# Properties predicted by machine learning for materials that may not exist (not simulated directly)

We ran ML-r2SCAN on monoclinic In$_3$Nb (C2/m) and found that its R at λ = 650 nm is 55.0 %. When orthorhombic Al$_2$RbKI$_4$ (Fdd2) is calculated with ML-r²SCAN+rVV10, the energy spacing of the two uppermost valence bands is 0.234 eV. We ran ML-r2SCAN on monoclinic CuH$_4$P$_2$O$_6$ (P2$_1$/c) and found that its elastic constant C$_{33}$ is 61 GPa. We ran ML-r²SCAN+U on tetragonal CoCuLuCaO$_5$ (P4mm) and found that its minimal lattice thermal conductivity (k$_{min}$) is 1.28 W/mK.